Approximate values from a learned model for possibly hypothetical materials (not first-principles results):

Sr2MgZnAs4O14 (space group P-1, #2) / ML-r²SCAN (remark: without LO-TO splitting) / top optical phonon: 912 cm⁻¹
a-Ge11Se63As26 / ML-r2SCAN+rVV10 (remark: a learned potential made the glass) / Young's modulus: 14 GPa
Ba2PdRh3 (space group Fmmm, #69) / ML-r²SCAN / energy of formation: -0.2 eV per atom
Y2BeSi3 (space group P6/mmm, #191), Y_Be + Be_Y antisite pair, charge: 0 / ML-r²SCAN / energy to exchange two nearby atoms: 4.8 eV
Cd(0001) coating on Nb2C(01−11) / ML-r2SCAN+rVV10 (remark: this method failed a lab check) / work of separation: 2.1 J/m²
HfZrGaCu (space group F-43m, #216) / ML-r²SCAN / shear modulus: 38 GPa
Ni78P17Al5 metallic glass / ML-r²SCAN (remark: a learned potential made the glass) / formation energy: -0.3 eV/atom
amorphous Si76Al11B10Mg3 oxide / ML-r2SCAN+rVV10 (remark: a learned potential made the glass) / Young's modulus: 65 GPa
Nb(110) on Li-ended LiAlO2(101) (γ-LiAlO2 structure) / ML-r2SCAN+rVV10 with HSE06 band edges / electron barrier: 1.7 eV
Co2TaIn (space group Fm-3m, #225) / ML-r²SCAN / shear modulus: 101 GPa
a-B75Pb25 / ML-r²SCAN (remark: a learned potential made the glass) / density: 7.0 g/cm³
ordered Mg0.75Hg0.25S (space group P-43m, #215), Al substitutional on Mg / ML-DD-RSH-CAM (remark: further charges may be stable) / transition level above valence band (+1/0): 3.8 eV